Estimated by a model fitted to DFT

polar orthorhombic HfO2, La-on-Hf substitution immediately neighbouring one Li atom in place of a host Hf atom by surrogate HSE06 → binding energy (positive if they attract) (La_Hf(-1) + Li_Hf(-3) → La_Hf–Li_Hf(-4)) -0.15 eV